Machine-learning estimates, not calculations

C (space group Fd-3m), N on C's site next to interstitial Cr / estimated HSE06 (remark: shallow levels aren't counted) / ε(+1/0) above the valence band maximum: 3.59 eV
rutile GeO2, Be substituting for Ge beside Al on the Ge site / surrogate HSE06 (remark: shallow levels aren't counted) / -2/-3 charge-state transition energy above the VBM: 1.92 eV
hexagonal GaN, extra, interstitial C atom next to interstitial H / ML-predicted HSE06 (remark: shallow levels aren't counted) / ε(+3/+1) − E_V: 0.49 eV
zinc-blende GaAs, O_i defect directly beside Cu occupying one Ga site / surrogate HSE06 (remark: shallow levels aren't counted) / energy of the -1/-2 transition above the valence band top: 0.62 eV
BN (space group F-43m), La_B-Ni_B pair / ML-HSE06 (remark: shallow levels aren't counted) / ε(-1/-2) − E_V: 4.71 eV
wurtzite AlN, C substituting for Al with the N_i defect as its nearest neighbour / estimated HSE06 (remark: shallow levels aren't counted) / 0/-2 level relative to the VBM: 4.08 eV
silicon, Pt_Si-N_i pair / ML-estimated HSE06 (remark: shallow levels aren't counted) / transition level above valence band (+1/0): 0.34 eV
α-Al2O3, nearest-neighbor pair of interstitial O and an extra, interstitial Cu atom / estimated HSE06 (remark: shallow levels aren't counted) / transition level above valence band (+1/0): 3.74 eV
zircon (ZrSiO4), Re_Si-Ti_Si complex / surrogate HSE06 (remark: shallow levels aren't counted) / -1/-2 level relative to the VBM: 5.69 eV
monoclinic ZrO2 (space group P21/c), interstitial F next to interstitial O / estimated HSE06 (remark: shallow levels aren't counted) / ε(-1/-3) − E_V: 2.6 eV
2H-WSe2, one Sc atom in place of a host W atom with Ta occupying one W site as its nearest neighbour / ML-predicted HSE06 (remark: shallow levels aren't counted) / +1/0 charge-state transition energy above the VBM: 0 eV
rutile TiO2 (space group P42/mnm), N_O-Si_Ti pair / ML-predicted HSE06 (remark: shallow levels aren't counted) / ε(+5/+4) referenced to the valence band edge: 1.56 eV
4H-SiC, substitutional Ge on the Si sublattice paired with a Pt_C substitution / estimated HSE06 (remark: shallow levels aren't counted) / transition level above valence band (+4/+3): 0.05 eV
wurtzite BeO, B_Be-Cl_i pair / estimated HSE06 (remark: shallow levels aren't counted) / thermodynamic charge transition level (-2/-4) from the valence band: 8.63 eV
A-type La2O3, Ti on La's site next to interstitial H / ML-estimated HSE06 (remark: shallow levels aren't counted) / energy of the 0/-1 transition above the valence band top: 4.17 eV
bulk 2H-MoS2, Sc substituting for Mo directly beside the H_i defect / surrogate HSE06 (remark: shallow levels aren't counted) / (0/-1) level measured from the valence band maximum: 0.17 eV